Estimated by a model fitted to DFT

the F-43m CdSe(100)/R-3 ZnTiO3(0001) interface was studied in ML-r²SCAN+rVV10, where its interfacial work of separation equals 0.76 J/m^2.
Within ML-r²SCAN+rVV10, the P6_3mc CdSe(10-10)/Fm-3m PbS(111) interface is found to have an interfacial work of separation of 0.57 J/m^2.
Fm-3m Al(111) on Pm-3m Ni3Si(100) was studied in ML-r²SCAN+rVV10, where its interfacial work of separation equals 4.92 J/m^2.
Within ML-r²SCAN+rVV10, Cmcm AgCuS(010) on I4/mmm SnF4(001) is found to have an interfacial work of separation of 0.41 J/m^2.
the Fm-3m Rh(110)/Cmc2_1 K2Se3(100) interface was studied in ML-r²SCAN+rVV10 (remark: this method failed a lab check: work of separation), where its interfacial work of separation equals 2.62 J/m^2.
Within ML-r²SCAN+rVV10, the Fm-3m PtSn2(111)/P6_3/mmc InSe(0001) interface (remark: this method failed a lab check: work of separation) is found to have an interfacial work of separation of 0.31 J/m^2.
the Pm-3m ScAl3(111)/Pm-3m SrMg(111) interface was studied in ML-r²SCAN+rVV10, where its interfacial work of separation equals 1.83 J/m^2.
Within ML-r²SCAN+rVV10, the Pnma TiSi(110)/Fm-3m Mg2Ge(110) interface (remark: this method failed a lab check: work of separation) is found to have an interfacial work of separation of 1.62 J/m^2.
Within ML-r²SCAN+rVV10, the P4/mbm Hf3Si2(111)/I4/mmm Gd2BiO2(001) interface is found to have an interfacial work of separation of 2.65 J/m^2.
Within ML-r²SCAN+rVV10, the R-3 MnTiO3(01-12)/R-3m B6O(01-12) interface is found to have an interfacial work of separation of 2.68 J/m^2.
the Pm-3m ZrRh3(111)/I-42m Cu2CdSnS4(103) interface was studied in ML-r²SCAN+rVV10 (remark: this method failed a lab check: work of separation), where its interfacial work of separation equals 2.63 J/m^2.
the P4_2/mnm MoO2(100)/Pm-3m PdCu3(100) interface was studied in ML-r²SCAN+rVV10, where its interfacial work of separation equals 1.27 J/m^2.
the Cmcm ScSi(111)/Pnma GaO2H(100) interface was studied in ML-r²SCAN+rVV10 (remark: this method failed a lab check: work of separation), where its interfacial work of separation equals 0.83 J/m^2.
the Cmcm NiB(110)/I4/mmm Y2BiO2(103) interface was studied in ML-r²SCAN+rVV10, where its interfacial work of separation equals 1.95 J/m^2.
the Pm-3m RbAu(110)/P4_2/mnm SnO2(100) interface was studied in ML-r²SCAN+rVV10, where its interfacial work of separation equals 0.82 J/m^2.
Within ML-r²SCAN+rVV10, the I4_1md NbAs(101)/F-43m TiCoSb(110) interface (remark: this method failed a lab check: work of separation) is found to have an interfacial work of separation of 2.73 J/m^2.
the R3m InSe(0001)/Fm-3m PbF2(111) interface was studied in ML-r²SCAN+rVV10, where its interfacial work of separation equals 0.35 J/m^2.
Within ML-r²SCAN+rVV10, the Pm-3m ErMg(110)/P6_3/mmc AlTi4N3(0001) interface is found to have an interfacial work of separation of 3.15 J/m^2.
Within ML-r²SCAN+rVV10, the Pnma Ir2Si(001)/Fm-3m ScSb(100) interface is found to have an interfacial work of separation of 2.26 J/m^2.
Within ML-r²SCAN+rVV10, the R-3m PdCoO2(01-15)/I4/mcm KInTe2(100) interface (remark: this method failed a lab check: work of separation) is found to have an interfacial work of separation of 1.09 J/m^2.
Within ML-r²SCAN+rVV10, the P-43m Cu3NbSe4(110)/Fd-3m ZnGa2O4(110) interface is found to have an interfacial work of separation of 1.15 J/m^2.
Within ML-r²SCAN+rVV10, the P6/mmm CoSn(0001)/Fm-3m Co(111) interface is found to have an interfacial work of separation of 3.87 J/m^2.
the Pm-3m SrTl(110)/P4mm PbTiO3(210) interface was studied in ML-r²SCAN+rVV10 (remark: this method failed a lab check: work of separation), where its interfacial work of separation equals 1.67 J/m^2.
Within ML-r²SCAN+rVV10, Na(110) on Ta-ended Ta2B(001) (CuAl2 structure) (remark: this method has passed no lab check, and failed one on pairs that react) is found to have an interfacial work of separation of 1.43 J/m^2.
Within ML-r²SCAN+rVV10, the I4/mmm Pt2Si(100)/C2/c Li3TaO4(001) interface (remark: this method failed a lab check: work of separation) is found to have an interfacial work of separation of 0.91 J/m^2.
I4/mmm Pt2Si(112) on Pm-3m VTc(111) was studied in ML-r²SCAN+rVV10, where its interfacial work of separation equals 4.25 J/m^2.
I41/amd Mo2N(001) on I-42m Cu2CdSiTe4(001) was studied in ML-r²SCAN+rVV10 (remark: this method failed a lab check: work of separation), where its interfacial work of separation equals 1.75 J/m^2.
Within ML-r²SCAN+rVV10, the Fm-3m Pt(111)/R-3m RbHoSe2(11-20) interface (remark: this method failed a lab check: work of separation) is found to have an interfacial work of separation of 1.59 J/m^2.
Within ML-r²SCAN+rVV10, the R-3m Bi(0001)/Fm-3m Xe(111) interface (remark: this method failed a lab check: work of separation) is found to have an interfacial work of separation of 0.19 J/m^2.
Within ML-r²SCAN+rVV10, Pnma NiSi(111) on Fm-3m PbSe(100) (remark: this method failed a lab check: work of separation) is found to have an interfacial work of separation of 1.46 J/m^2.
Within ML-r²SCAN+rVV10, the P4/mmm MnPd(110)/Cmcm SrSn(010) interface is found to have an interfacial work of separation of 1.54 J/m^2.
R-3c Ni3C(01-12) on Im-3m Na(110) was studied in ML-r²SCAN+rVV10, where its interfacial work of separation equals 1.71 J/m^2.